Estimated by a model fitted to DFT

β-silicon nitride, Be dopant on a Si site complexed with an In dopant on a Si site (Be_Si–In_Si) by ML-predicted HSE → association energy (energy cost of separating the pair) for Be_Si× + In_Si′ → (Be_Si–In_Si)′ 0.72 eV
diamond cubic Si in Fd-3m, vacancy of Si next to interstitial Na by ML-estimated HSE → association energy (energy cost of separating the pair) for V_Si′′ + Naᵢ• + e⁻ → (V_Si–Naᵢ)′′ 1.46 eV
wurtzite ZnO in P63mc, In on Zn's site next to Mo on Zn's site by estimated HSE → association energy (energy cost of separating the pair) for In_Zn• + Mo_Zn• → (In_Zn–Mo_Zn)•• -0.41 eV
β-gallium oxide, Mg dopant on a Ga site complexed with a Re dopant on a Ga site (Mg_Ga–Re_Ga) by estimated HSE → association energy (energy cost of separating the pair) for Mg_Ga′ + Re_Ga•••• → (Mg_Ga–Re_Ga)••• 1.39 eV
zinc-blende ZnS in F-43m, Mg on Zn's site next to interstitial Be by estimated HSE → association energy (energy cost of separating the pair) for Mg_Zn× + Beᵢ•• → (Mg_Zn–Beᵢ)•• 0.12 eV
rutile TiO2 in P42/mnm, interstitial H next to interstitial Na by ML-HSE → association energy (energy cost of separating the pair) for Hᵢ• + Naᵢ• → (Hᵢ–Naᵢ)•• 0.02 eV
monoclinic hafnium oxide, As dopant on an O site complexed with an interstitial F atom (As_O–Fᵢ) by estimated HSE → association energy (energy cost of separating the pair) for neutral pair from neutral constituents 2.78 eV
antiferrodistortive strontium titanate, Mo dopant on a Sr site complexed with an O vacancy (Mo_Sr–V_O) by ML-estimated HSE → association energy (energy cost of separating the pair) for EF at the CBM 0.27 eV
bixbyite indium oxide in Ia3̄, Na dopant on an In site complexed with an O vacancy (Na_In–V_O) by ML-estimated HSE → association energy (energy cost of separating the pair) for neutral pair from neutral constituents 5.36 eV
zinc-blende ZnSe in F4̄3m, C dopant on a Zn site complexed with an interstitial Ni atom (C_Zn–Niᵢ) by surrogate HSE → association energy (energy cost of separating the pair) for C_Zn× + Niᵢ× → (C_Zn–Niᵢ)× 1.03 eV
4H-silicon carbide in P6₃mc, Ge dopant on a Si site complexed with a Pt dopant on a Si site (Ge_Si–Pt_Si) by ML-estimated HSE → association energy (energy cost of separating the pair) for Ge_Si× + Pt_Si× → (Ge_Si–Pt_Si)× -0.02 eV
cubic gallium antimonide, Cl dopant on a Sb site complexed with an interstitial C atom (Cl_Sb–Cᵢ) by ML-predicted HSE → association energy (energy cost of separating the pair) for EF at the CBM 1.56 eV
zinc-blende indium phosphide, B dopant on an In site complexed with a Zn dopant on an In site (B_In–Zn_In) by estimated HSE → association energy (energy cost of separating the pair) for B_In× + Zn_In′ → (B_In–Zn_In)′ -0.05 eV
α-alumina in R3̄c, Ga dopant on an Al site complexed with a Sn dopant on an Al site (Ga_Al–Sn_Al) by estimated HSE → association energy (energy cost of separating the pair) for neutral pair from neutral constituents 0.03 eV
2H-MoS2 in P63/mmc, vacancy of S next to interstitial Na by estimated HSE → association energy (energy cost of separating the pair) for EF at the CBM 1.25 eV
wurtzite aluminum nitride in P6₃mc, O dopant on a N site complexed with an Y dopant on an Al site (O_N–Y_Al) by estimated HSE → association energy (energy cost of separating the pair) for neutral pair from neutral constituents 0.92 eV